1. arsenopyrite-type rhodium diantimonide, Zr_Sb: ML-r2SCAN with HSE06 band edges (remark: further charges may be stable) ε(+/0) − E_v 0.11 eV
2. AcCdPO (P321, no. 150), N_O: ML-r2SCAN with HSE06 band edges (remark: further charges may be stable) ε(+/0) − E_v 0.02 eV
3. HgZn2Te2S (Cmc21, no. 36), H_i: ML-r2SCAN+rVV10 with HSE06 band edges (remark: further charges may be stable) ε(+/0) − E_v 1.26 eV
4. ZnP2N4 (I-4, no. 82), v_N: ML-DD-RSH-CAM (remark: further charges may be stable) ε(+/0) − E_v 3.11 eV
5. Lu3CrO6 (Ia-3, no. 206), Cl_O: ML-r2SCAN with HSE06 band edges (remark: further charges may be stable) ε(+/0) − E_v 3.28 eV
6. YCuSe2 (P2/m, no. 10), Se_Cu: ML-HSE06 (remark: further charges may be stable) ε(+/0) − E_v 0.59 eV
7. Cu2ZnSiTe2S2 (C2, no. 5), P_Si: ML-r2SCAN with HSE06 band edges (remark: further charges may be stable) ε(+/0) − E_v 0.83 eV
8. AlSiSe3 (P-31m, no. 162), As_Se: ML-r2SCAN+rVV10 with HSE06 band edges (remark: further charges may be stable) ε(+/0) − E_v 0.68 eV
9. YTaO4 (yttrium tantalate) (P21/c, no. 14), F_O: ML-HSE06 (remark: further charges may be stable) ε(+/0) − E_v 4.69 eV
10. La3YTe6 (Pnnm, no. 58), v_Te: ML-HSE06 (remark: further charges may be stable) ε(+/0) − E_v 0.64 eV
11. SiC (silicon carbide) (R3m, no. 160), P_Si: ML-HSE06 (remark: further charges may be stable) ε(+/0) − E_v 2.77 eV
12. K2UO4 (potassium uranate) (I4/mmm, no. 139), Ta_U: ML-HSE06 (remark: further charges may be stable) ε(+/0) − E_v 1.44 eV
13. Cd2ZrGeP4 (I-4, no. 82), Zr_Cd: ML-r2SCAN+rVV10 with HSE06 band edges (remark: further charges may be stable) ε(+/0) − E_v 1.38 eV
14. CdZn4Te4Se (Imm2), Cr on Zn's site: ML-HSE06 (remark: further charges may be stable) ε(+/0) − E_v 0.05 eV
15. Hg2MgS3 (Cmc21, no. 36), S_i: ML-r2SCAN with HSE06 band edges (remark: further charges may be stable) ε(+/0) − E_v 0.68 eV
16. Ag3NbTe4 (P-43m), Mo on Nb's site: ML-HSE06 (remark: further charges may be stable) ε(+/0) − E_v 0.56 eV
17. K2NiF4-type rubidium tetrachlorocadmate, Ag_Cd: ML-r2SCAN+rVV10 with HSE06 band edges (remark: further charges may be stable) ε(+/0) − E_v 0.81 eV
18. BaMnRhO6 (P312, no. 149), Ba_i: ML-HSE06 (remark: further charges may be stable) ε(+/0) − E_v 1.52 eV
19. CdGa4As4S (R3m, no. 160), Er_Cd: ML-r2SCAN+rVV10 with HSE06 band edges (remark: further charges may be stable; 4f levels left out) ε(+/0) − E_v 1.25 eV
20. AlN (F-43m), interstitial Al: ML-DD-RSH-CAM (remark: further charges may be stable) ε(+/0) − E_v 5.26 eV
21. CsLiThO3 (Cmcm, no. 63), O_i: ML-HSE06 (remark: further charges may be stable) ε(+/0) − E_v 0.72 eV
22. InAlP2 (I-42d), interstitial Al: ML-HSE06 (remark: further charges may be stable) ε(+/0) − E_v 2.31 eV
23. NbON (niobium oxynitride) (P21/c, no. 14), Ir_Nb: ML-r2SCAN with HSE06 band edges (remark: further charges may be stable) ε(+/0) − E_v 0.91 eV
24. Al2SiO5 (P-1, no. 2), Sb_Al: ML-HSE06 (remark: further charges may be stable) ε(+/0) − E_v 3.50 eV
25. Au2O(SeO3)2 (Pba2, no. 32), Cl_O: ML-HSE06 (remark: further charges may be stable) ε(+/0) − E_v 1.98 eV
26. Li3NbO4 (lithium orthoniobate) (C2/c, no. 15), Nb_i: ML-r2SCAN with HSE06 band edges (remark: further charges may be stable) ε(+/0) − E_v 4.35 eV
27. CsNaGe2Sb2 (F-43m), Si on Ge's site: ML-DD-RSH-CAM (remark: further charges may be stable) ε(+/0) − E_v 0.02 eV
28. CaScCuTeSe2 (Cmcm), Se vacancy: ML-r2SCAN+rVV10 with HSE06 band edges (remark: further charges may be stable) ε(+/0) − E_v 0.49 eV
29. BiScIn2S6 (P21/m, no. 11), S_Sc: ML-r2SCAN+rVV10 with HSE06 band edges (remark: further charges may be stable) ε(+/0) − E_v 1.00 eV
30. K3VO3S (P21/m, no. 11), F_S: ML-HSE06 (remark: further charges may be stable) ε(+/0) − E_v 2.91 eV
31. MgZnAg4Ge2Te8 (Pc, no. 7), v_Ge: ML-HSE06 (remark: further charges may be stable) ε(+/0) − E_v 0.27 eV
32. CdGa3Ag2Ge4Se7 (P-1, no. 2), v_Ge: ML-r2SCAN with HSE06 band edges (remark: further charges may be stable) ε(+/0) − E_v 0.07 eV